According to ML-r²SCAN, Sr3Hf2GeO9 [P21] has an n-type DOS effective mass of 0.5 mₑ.
At the ML-r²SCAN+rVV10 level, SiTeS [Pmn21] shows an n-type DOS effective mass of 0.9 mₑ.
At the ML-r²SCAN level, NaTb9InCO15F5 [P1] shows an n-type DOS effective mass of 0.7 mₑ.
According to ML-r²SCAN, Ba4SrZnI2O5 [Cm] has an n-type DOS effective mass of 0.6 mₑ.
According to ML-r²SCAN+U, CaMnNO6 [P312] has an n-type DOS effective mass of 6 mₑ.
At the ML-r²SCAN level, Sr2AsP3Pb2O14 [P21/c] shows an n-type DOS effective mass of 1.9 mₑ.
At the ML-r²SCAN+rVV10 level, C3H9ZrOSi [P21/c] shows an n-type DOS effective mass of 8 mₑ.
At the ML-r²SCAN+U level, BaFeTeO6 [P312] shows an n-type DOS effective mass of 2.4 mₑ.
At the ML-r²SCAN+rVV10 level, Si15H15ClCuN3 [Cmc21] shows an n-type DOS effective mass of 2.4 mₑ.
According to ML-r²SCAN+U+rVV10, Mn7In6I2Br6F12 [C2/m] has an n-type DOS effective mass of 1.1 mₑ.
According to ML-r²SCAN+rVV10, TlCaLaCl6 [P-31c] has an n-type DOS effective mass of 26 mₑ.
At the ML-r²SCAN level, titanium pyroarsenate [P21/c] shows an n-type DOS effective mass of 5 mₑ.